These calculated values have been blurred a little, so none is exact

Compound & System & Theory & Remark & Result \\
\hline
α-quartz SiO2 & nearest-neighbour configuration of Hf at a site normally held by Si and C substituting for O & approximate HSE06 & C_O–Hf_Si(+1) may not be converged; the host may rearrange around C_O–Hf_Si(+1) & binding energy (positive if they attract) (C_O(+1) + Hf_Si(0) → C_O–Hf_Si(+1)) 0.9 eV \\
monoclinic HfO2 & Ti occupying one Hf site adjacent to the O vacancy & approximate HSE06 & - & +2/+1 level, VBM-referenced 2.74 eV \\